# Predictions of a model fitted to DFT (not calculations)

Calculations on interstitial Cl in BeAl₂O₄ (space group No. 62) with ML-r2SCAN+rVV10, against HSE06's band edges yield a depth ΔE of the deepest defect level from the closer of E_c and E_v of 3.65 eV. Calculations on Ce₁₀H₁₁NO₄ (space group No. 33) with ML-r2SCAN+rVV10 yield a universal anisotropy index A^U of 0.161.